Estimated by a model fitted to DFT

At the surrogate HSE06 level, a P interstitial beside Be replacing a Ga atom in 3C-GaP (remark: shallow levels aren't counted) shows a transition level above valence band (+1/0) of 0.49 eV.
According to surrogate HSE06, Re on Hf's site next to W on Hf's site in HfZrO4 (Pc) (an ordered alloy) (remark: shallow levels aren't counted) has a ε(+4/+3) − E_V of 2.37 eV.
According to ML-predicted HSE06, the Cd_Hf-Zr_Hf pair in monoclinic HfO2 (P21/c) has a binding energy (positive if they attract) (Cd_Hf(-1) + Zr_Hf(0) → Cd_Hf–Zr_Hf(-1)) of 0.06 eV.
According to surrogate HSE06, a Ba atom occupying a Zn site paired with a Zn vacancy in wurtzite ZnO (remark: shallow levels aren't counted) has a position of the 0/-1 level above the VBM of 1.18 eV.
At the ML-estimated HSE06 level, a complex of Fe in place of one Al atom and a Be atom at an interstitial site in α-Al2O3 shows a binding energy (attraction positive) for Fe_Al(-2) + Be_i(0) → Fe_Al–Be_i(-2) of 1.06 eV.
According to ML-estimated HSE06, interstitially diffusing Ca in charge state +2 in bulk 2H-WSe2 has a hopping barrier for long-range diffusion of 1.45 eV.
At the ML-predicted HSE06 level, the Si_Be-H_i complex in alpha-BeO (remark: shallow levels aren't counted) shows a (+1/-1) level measured from the valence band maximum of 7.22 eV.
At the ML-estimated HSE06 level, Fe on Y's site next to P on O's site in bixbyite Y2O3 shows a binding energy with pair and constituents neutral of 1.63 eV.
According to ML-estimated HSE06, substitutional cadmium on the silicon sublattice paired with titanium in place of one silicon atom in zircon-type ZrSiO4 has a binding energy of the complex formed via Cd_Si(+1) + Ti_Si(+1) → Cd_Si–Ti_Si(+2) of 0.22 eV.
At the ML-r2SCAN level, the C_O-V_O pair [-2] in Y3Al5O12 (Ia-3d) (garnet) shows a kinetic barrier to long-range diffusion of 3.58 eV.
According to ML-HSE06, the As monovacancy and an extra F atom between lattice sites side by side in zinc-blende BAs has a binding energy (positive if they attract) (v_As(+1) + F_i(-1) → v_As–F_i(0)) of 2.89 eV.
According to ML-estimated HSE06, the nearest-neighbour pair of Sn occupying one In site and substitutional La on the In site in crystalline InGaZnO4, with Ga and Zn ordered in rows has a binding energy (positive if they attract) (La_In(0) + Sn_In(+1) → La_In–Sn_In(+1)) of 0.05 eV.
According to ML-HSE06, Br migration by the interstitial mechanism in SnO2 (P42/mnm) (rutile, charge -1) has a migration energy of 0.39 eV.
According to ML-predicted HSE06, the P_Ti-Te_O pair in anatase TiO2 has a E_B (neutral) of 0.75 eV.
According to ML-HSE06, Na on Zr's site next to Sr on Zr's site in monoclinic ZrO2 has a binding energy (positive if they attract) (Na_Zr(-3) + Sr_Zr(-2) → Na_Zr–Sr_Zr(-5)) of -0.88 eV.
At the ML-predicted HSE06 level, the Mg_Al-Sc_Al pair in wurtzite AlN (P63mc) shows a pair binding energy for a Fermi level at the conduction band's bottom of 0 eV.
At the ML-predicted DFT-HSE06 level, silicon-site lutetium neighboring silicon-site vanadium in 4H-SiC (#186) (remark: shallow levels aren't counted) shows a transition level above valence band (0/-1) of 1.66 eV.
According to ML-HSE06, Be on Si's site next to a vacancy of O in alpha-quartz SiO2 (P3221) has a binding energy (positive if they attract) (Be_Si(-2) + v_O(0) → Be_Si–v_O(-2)) of 0.26 eV.
At the ML-HSE06 level, Sb substituting for Si immediately neighbouring one Nb atom in place of a host Si atom in β-Si3N4 (remark: shallow levels aren't counted) shows a E(-2/-3) − E_VBM of 5.58 eV.
At the ML-estimated HSE06 level, F on O's site next to Si on Hf's site in hafnon, HfSiO4 (remark: shallow levels aren't counted) shows a distance of the -1/-3 level below the conduction band of 1.05 eV.
According to surrogate HSE06, the B_In-V_P complex in ZB InP has an energy released by the reaction B_In(0) + v_P(0) → B_In–v_P(0) of 0.25 eV.
According to estimated HSE06, Y substituting for Mg paired with a single Te atom replacing O at nearest-neighbour distance in MgO (Fm-3m) has a binding energy (positive if they attract) (Te_O(0) + Y_Mg(0) → Te_O–Y_Mg(0)) of 0.34 eV.
According to estimated HSE06, one Li atom in place of a host La atom with substitutional Nb on the La site as its nearest neighbour in rhombohedral perovskite LaAlO3 (remark: shallow levels aren't counted) has a E(+1/0) − E_VBM of 0.49 eV.
At the surrogate HSE06 level, an interstitial Cu atom next to substitutional S on the N site in alpha-GaN shows an energy lowering upon pairing, S_N(+1) + Cu_i(+1) → S_N–Cu_i(+2) of -0.35 eV.